Predictions of a model fitted to DFT for materials that may not exist (not simulated directly).

1. Rh<sub>2</sub>MoGa (I4/mmm): ML-GGA-PBEsol magnitude of the spin polarization at the Fermi level 4 %